ML-r²SCAN predicts that Zn12CuPd8Au3 (C2/c) has a mean sound velocity vm of 2.1 km s⁻¹.